Machine-learning estimates, not calculations

Task: estimate the ML-r2SCAN+rVV10 result for a film of Nd(0001) on MgV2O6(001) (remark: this method failed a lab check: work of separation).
Answer: ideal work of separation 2.1 J/m²

Task: estimate the ML-r2SCAN+rVV10 result for a film of VB2(10-12) on AgCd2GaS4(100) (remark: this method failed a lab check: work of separation).
Answer: ideal work of separation 2.1 J/m²

Q: What does ML-r2SCAN+rVV10 give for Fm-3m Cu(111) on F-43m ZnTe(111)B (remark: this method failed a lab check: work of separation)?
A: The ideal work of separation is 1 J/m².

Q: What does ML-r2SCAN+rVV10 give for a film of Ag(111) on Li2PdO2(001) (remark: this method failed a lab check: work of separation)?
A: The ideal work of separation is 0.6 J/m².

Task: estimate the ML-r2SCAN+rVV10 result for a film of Hf3AlN(021) on NbTe4(100).
Answer: ideal work of separation 2 J/m²

Task: estimate the ML-r2SCAN+rVV10 result for a film of Ba2PdF6(100) on BaO(100).
Answer: ideal work of separation 0.6 J/m²

Q: What does ML-r2SCAN+rVV10 give for a film of KBr(100) on GdNbO4(110)?
A: The ideal work of separation is 0.6 J/m².

Task: estimate the ML-r2SCAN+rVV10 result for a film of RbLuS2(0001) on Ca4Bi2O(001).
Answer: ideal work of separation 0.2 J/m²

Q: What does ML-r2SCAN+rVV10 give for a film of TaB2(10-12) on LiGa(110)?
A: The ideal work of separation is 2.7 J/m².

Q: What does ML-r2SCAN+rVV10 give for a film of Te(10-10) on AgInSe2(101)?
A: The ideal work of separation is 0.3 J/m².

Task: estimate the ML-r2SCAN+rVV10 result for a film of AlInAs2(001) [zincblende (100)] on Mg2Sn(111).
Answer: ideal work of separation 1 J/m²

Q: What does ML-r2SCAN+rVV10 give for P63/mcm Hf5Ge3(10-11) on Fm-3m Pb(111)?
A: The ideal work of separation is 2 J/m².

Q: What does ML-r2SCAN+rVV10 give for a film of Al(110) on ZrRh3(111)?
A: The ideal work of separation is 4.1 J/m².

Q: What does ML-r2SCAN+rVV10 give for R-3c LaCuO3(01-12) on Pnma CaSnO3(001) (remark: this method failed a lab check: work of separation)?
A: The ideal work of separation is 1.9 J/m².

Q: What does ML-r2SCAN+rVV10 give for Fm-3m YP(100) on R-3m RbSmSe2(10-14) (remark: this method failed a lab check: work of separation)?
A: The ideal work of separation is 0.6 J/m².

Task: estimate the ML-r2SCAN+rVV10 result for Sr(111) in contact with ZrO2(001) (baddeleyite type) (remark: this method failed a lab check: a work of adhesion's change between two substrates).
Answer: ideal work of separation 1.4 J/m²

Q: What does ML-r2SCAN+rVV10 give for a film of NbGa3(101) on BaSnF6(01-12) (remark: this method failed a lab check: work of separation)?
A: The ideal work of separation is 0.6 J/m².

Task: estimate the ML-r2SCAN+rVV10 result for a film of Sr3SiO(010) on CaO2(001).
Answer: ideal work of separation 1.3 J/m²

Task: estimate the ML-r2SCAN+rVV10 result for a film of Pt(111) on LuPd(111).
Answer: ideal work of separation 4.3 J/m²

Q: What does ML-r2SCAN+rVV10 give for Rh(111) in contact with pseudobrookite-structured Ta3N5(011) (remark: this method failed its lab check)?
A: The ideal work of separation is 2.1 J/m².

Q: What does ML-r2SCAN+rVV10 give for a film of NiSi2(110) on Ba3SiO5(112) (remark: this method failed a lab check: work of separation)?
A: The ideal work of separation is 0.5 J/m².

Task: estimate the ML-r2SCAN+rVV10 result for a film of hexagonal GaN(11-20) on SrZnF4(001).
Answer: ideal work of separation 1.8 J/m²

Q: What does ML-r2SCAN+rVV10 give for a film of LaAsTe(001) on SnSb2Te4(0001)?
A: The ideal work of separation is 0.5 J/m².

Task: estimate the ML-r2SCAN+rVV10 result for a film of Ag(111) on cubic BN(100) (remark: this method failed a lab check: work of separation).
Answer: ideal work of separation 1.1 J/m²